Estimated by a model fitted to DFT

compound  symmetry  system  method  binding energy Eb for neutral pair from neutral constituents (energy cost of separating the pair) [eV]
zinc-blende ZnS  F-43m  Ga_Zn-Sc_Zn pair  ML-hybrid DFT (HSE06)  0.85
rutile germanium(IV) oxide  P4_2/mnm  As_Ge-K_i pair  surrogate hybrid DFT (HSE06)  1.08